Estimated by a model fitted to DFT

[ML-r2SCAN+rVV10] cubic Al (100) on a cubic K2Pt (110) substrate (remark: this method failed a lab check: work of separation): ideal work of separation (W_sep) = 1.76 J/m^2
[ML-r2SCAN+rVV10] polar orthorhombic hafnia-type HfO2 (100) covered by Ni (001) (remark: this method failed a lab check: a work of adhesion's change between two substrates): separation work = 1.79 J/m^2
[ML-r2SCAN+rVV10] C2/m CuAl(10-1) on P6/mmm YCo5(10-10): ideal work of separation (W_sep) = 4.61 J/m^2
[ML-r2SCAN+rVV10] cubic NdS (100) on an orthorhombic Cr3C2 (100) substrate: ideal work of separation (W_sep) = 2.34 J/m^2
[ML-r2SCAN+rVV10] cubic NiMnSb (111) on a cubic LaPb3 (111) substrate: ideal work of separation (W_sep) = 1.96 J/m^2
[ML-r2SCAN+rVV10] trigonal Co2AlSi2 (11-20) on a cubic Tl2PtCl6 (100) substrate (remark: this method failed a lab check: work of separation): ideal work of separation (W_sep) = 0.51 J/m^2
[ML-r2SCAN+rVV10] cubic LaNi2 (100) on a cubic Cu (111) substrate: ideal work of separation (W_sep) = 2.91 J/m^2
[ML-r2SCAN+rVV10] cubic NiSi2 (111) on a tetragonal RbAgO (110) substrate (remark: this method failed a lab check: work of separation): ideal work of separation (W_sep) = 0.53 J/m^2
[ML-r2SCAN+rVV10] cubic ScRh3 (100) on a cubic AlSb (100) substrate (remark: this method failed a lab check: work of separation): ideal work of separation (W_sep) = 3.94 J/m^2
[ML-r2SCAN+rVV10] cubic Pd3Sn (111) on a tetragonal La2Pd2O5 (100) substrate (remark: this method failed a lab check: work of separation): ideal work of separation (W_sep) = 1.06 J/m^2
[ML-r2SCAN+rVV10] cubic NdMg2 (111) on a rhombohedral Ca2Pt3O8 (0001) substrate (remark: this method failed a lab check: work of separation): ideal work of separation (W_sep) = 2.92 J/m^2
[ML-r2SCAN+rVV10] orthorhombic ScSi (010) on an orthorhombic Bi2TeO6 (010) substrate (remark: this method failed a lab check: work of separation): ideal work of separation (W_sep) = 3.1 J/m^2
[ML-r2SCAN+rVV10] hexagonal MgB2 (10-11) on a rhombohedral LiCoO2 (0001) substrate (remark: this method failed a lab check: work of separation): ideal work of separation (W_sep) = 0.68 J/m^2
[ML-r2SCAN+rVV10] tetragonal Pt2Si (100) on a tetragonal Si3Ge (210) [diamond structure (310)] substrate (remark: this method failed a lab check: work of separation): ideal work of separation (W_sep) = 2.54 J/m^2
[ML-r2SCAN+rVV10] cubic Ti3AlN (100) on a tetragonal NbIr (101) substrate: ideal work of separation (W_sep) = 3.84 J/m^2
[ML-r2SCAN+rVV10] cubic SrSe (100) on a tetragonal ZnF2 (100) substrate: ideal work of separation (W_sep) = 0.58 J/m^2
[ML-r2SCAN+rVV10] monoclinic MoO2 (010) on a cubic SrMg (100) substrate: ideal work of separation (W_sep) = 2.21 J/m^2
[ML-r2SCAN+rVV10] hexagonal MoC (11-20) on a rhombohedral Ba3P2O8 (0001) substrate (remark: this method failed a lab check: work of separation): ideal work of separation (W_sep) = 1.1 J/m^2
[ML-r2SCAN+rVV10] cubic Mo (100) on a monoclinic Nb2Se (001) substrate: ideal work of separation (W_sep) = 2.71 J/m^2
[ML-r2SCAN+rVV10] orthorhombic RuB2 (001) on an orthorhombic CaAg (111) substrate: ideal work of separation (W_sep) = 2.95 J/m^2
[ML-r2SCAN+rVV10] cubic NdZn (110) on a cubic Nb3Sn (100) substrate: ideal work of separation (W_sep) = 2.82 J/m^2
[ML-r2SCAN+rVV10] cubic AuZn (100) on a tetragonal AgAlS2 (110) substrate (remark: this method failed a lab check: work of separation): ideal work of separation (W_sep) = 1.15 J/m^2
[ML-r2SCAN+rVV10] Pm-3m HoRh(110) on Pmmn Cu3Sn(100): ideal work of separation (W_sep) = 2.62 J/m^2
[ML-r2SCAN+rVV10] cubic Au (111) on a tetragonal TaRu (110) substrate: ideal work of separation (W_sep) = 3.47 J/m^2